glassy Mg–Si–Sc–O–N (30.1 at.% Mg, 11.2 at.% Si, 3.6 at.% Sc, 49.6 at.% O and 5.5 at.% N); an ML model of a learned potential; ρ_mass 2.9 g cm⁻³
glassy SeS (atomic ratio Se:S = 41:59); an ML model of a learned potential; ρ_mass 2.9 g cm⁻³
glassy GeSiSe (atomic ratio Ge:Si:Se = 62:9:29); an ML model of a learned potential; ρ_mass 4.5 g cm⁻³
amorphous As61Te39; an ML model of a learned potential; ρ_mass 5.2 g cm⁻³
amorphous Si51S11Se38; an ML model of a learned potential; ρ_mass 3.0 g cm⁻³
glassy Si–Al–Sc–O–N (31.1 at.% Si, 2.4 at.% Al, 1.4 at.% Sc, 59.2 at.% O and 5.9 at.% N); an ML model of a learned potential; ρ_mass 2.4 g cm⁻³
amorphous Al46La33Si21 oxide; an ML model of a learned potential; ρ_mass 4.1 g cm⁻³
glassy GeAsS (atomic ratio Ge:As:S = 11:28:61); an ML model of a learned potential; ρ_mass 2.8 g cm⁻³
glassy Si–Sr–Sc–O (20.7 at.% Si, 12.3 at.% Sr, 5.4 at.% Sc and 61.7 at.% O); an ML model of a learned potential; ρ_mass 3.3 g cm⁻³
glassy Si–Ta–Y–O (17.8 at.% Si, 8.6 at.% Ta, 6.6 at.% Y and 67 at.% O); an ML model of a learned potential; ρ_mass 4.2 g cm⁻³
glassy Al–Si–La–O (25.4 at.% Al, 10.2 at.% Si, 2.3 at.% La and 62 at.% O); an ML model of a learned potential; ρ_mass 3.0 g cm⁻³
glassy Si–Y–O (28.5 at.% Si, 5.8 at.% Y and 65.7 at.% O); an ML model of a learned potential; ρ_mass 2.6 g cm⁻³
glassy Ge–Sc–O–N (28.8 at.% Ge, 7.7 at.% Sc, 52.1 at.% O and 11.4 at.% N); an ML model of a learned potential; ρ_mass 3.8 g cm⁻³
glassy Si–Sc–Al–Y–O–N (13.7 at.% Si, 13.3 at.% Sc, 7.3 at.% Al, 6.1 at.% Y, 44.1 at.% O and 15.5 at.% N); an ML model of a learned potential; ρ_mass 3.6 g cm⁻³
glassy Al–Y–La–Si–O (17 at.% Al, 11.4 at.% Y, 8.3 at.% La, 2.8 at.% Si and 60.6 at.% O); an ML model of a learned potential; ρ_mass 4.4 g cm⁻³
glassy La–Si–O–N (21.4 at.% La, 18.2 at.% Si, 44.1 at.% O and 16.3 at.% N); an ML model of a learned potential; ρ_mass 5.0 g cm⁻³
glassy Y–Si–Ti–O (15.1 at.% Y, 12.2 at.% Si, 8.6 at.% Ti and 64.2 at.% O); an ML model of a learned potential; ρ_mass 4.0 g cm⁻³
glassy Ti–Sc–Ta–Si–O (17.7 at.% Ti, 8.8 at.% Sc, 5.1 at.% Ta, 2.4 at.% Si and 66 at.% O); an ML model of a learned potential; ρ_mass 4.7 g cm⁻³
amorphous As49Sr35La16 oxide; an ML model of a learned potential; ρ_mass 4.5 g cm⁻³
amorphous Mg43Si21Ta21Al15 oxide; an ML model of a learned potential; ρ_mass 4.3 g cm⁻³
glassy Sc–Y–Si–Al–O (18.2 at.% Sc, 9.3 at.% Y, 6.6 at.% Si, 4.6 at.% Al and 61.3 at.% O); an ML model of a learned potential; ρ_mass 3.9 g cm⁻³
glassy GeTeSe (atomic ratio Ge:Te:Se = 11:28:61); an ML model of a learned potential; ρ_mass 4.6 g cm⁻³
glassy Si–Mg–Sc–Ti–O (20.6 at.% Si, 9.7 at.% Mg, 4.9 at.% Sc, 2.2 at.% Ti and 62.6 at.% O); an ML model of a learned potential; ρ_mass 2.6 g cm⁻³
amorphous Ge64Mg19Sc17 oxynitride with 21% N; an ML model of a learned potential; ρ_mass 3.8 g cm⁻³
amorphous As38Se50Te12; an ML model of a learned potential; ρ_mass 4.5 g cm⁻³
glassy Si–Mg–O–N (24.4 at.% Si, 14.3 at.% Mg, 57.6 at.% O and 3.7 at.% N); an ML model of a learned potential; ρ_mass 2.5 g cm⁻³
amorphous Si88Ti7Ta5 oxynitride with 23% N; an ML model of a learned potential; ρ_mass 2.8 g cm⁻³
glassy Si–Ta–Ti–O–N (22.9 at.% Si, 9.7 at.% Ta, 2.1 at.% Ti, 47.7 at.% O and 17.6 at.% N); an ML model of a learned potential; ρ_mass 4.1 g cm⁻³
amorphous Sb60Al40 oxide; an ML model of a learned potential; ρ_mass 4.1 g cm⁻³
glassy Si–Sr–Al–Ta–O–N (28 at.% Si, 4.9 at.% Sr, 3.8 at.% Al, 1.1 at.% Ta, 47.9 at.% O and 14.3 at.% N); an ML model of a learned potential; ρ_mass 3.0 g cm⁻³
glassy Sc–Si–Y–Ti–O–N (20.4 at.% Sc, 14.8 at.% Si, 2.8 at.% Y, 2 at.% Ti, 43.2 at.% O and 16.8 at.% N); an ML model of a learned potential; ρ_mass 3.5 g cm⁻³
glassy SbSeS (atomic ratio Sb:Se:S = 24:57:19); an ML model of a learned potential; ρ_mass 4.6 g cm⁻³